Surrogate-model predictions (not calculations):

Calculations on a H interstitial (H_i) in titanium oxide (TiO2) [I4_1/amd, No. 141] with ML-HSE06 (remark: further charges may be stable) yield a transition level above valence band (+1/0) of 3.68 eV. With ML-HSE06, we obtain for N incorporated on the O sublattice (N_O) in silver gallium aluminum oxide (Ag8Ga7AlO16) [C2/m, No. 12] (remark: further charges may be stable) a transition level above valence band (0/-1) of 0.55 eV.